Learned estimates of DFT results for materials that may not exist (not simulated directly):

When P4/nmm BiOBr(001) on P3121 Te(10-10) is calculated with ML-r2SCAN+rVV10 with HSE06 band edges, the valence band discontinuity ΔE_v (positive if higher in BiOBr) is -3.07 eV. When I4/mmm SnF4(001) on Pmc21 AlGaN2(010) [wurtzite (10-10)] is calculated with ML-r2SCAN+rVV10 with HSE06 band edges, the valence band discontinuity ΔE_v (positive if higher in SnF4) is -4.21 eV. When the GaAs(111)A (F-43m)/HfO2(110) (Pca21) heterojunction is calculated with ML-r2SCAN+rVV10 with HSE06 band edges, the valence band discontinuity ΔE_v (positive if higher in GaAs) is 3.89 eV. We ran ML-r2SCAN+rVV10 with HSE06 band edges on P213 FeSi(100) on I41/a SrWO4(001) and found that its valence band discontinuity ΔE_v (positive if higher in FeSi) is 3.85 eV. When the BAs(111)A (F-43m)/TlInSe2(110) (I4/mcm) heterojunction is calculated with ML-r2SCAN+rVV10 with HSE06 band edges, the valence band discontinuity ΔE_v (positive if higher in BAs) is 0.50 eV. We ran ML-r2SCAN+rVV10 with HSE06 band edges on the SrCl2(110) (Fm-3m)/Te(10-10) (P3121) heterojunction and found that its valence band discontinuity ΔE_v (positive if higher in SrCl2) is -2.80 eV. We ran ML-r2SCAN+rVV10 with HSE06 band edges on R-3m B6P(01-12) on P63/mmc YCuO2(11-20) and found that its valence band discontinuity ΔE_v (positive if higher in B6P) is 0.59 eV. When P-3m1 SrMg2N2(10-11) on Pmn21 AgCd2GaS4(100) is calculated with ML-r2SCAN+rVV10 with HSE06 band edges, the valence band discontinuity ΔE_v (positive if higher in SrMg2N2) is 0.79 eV.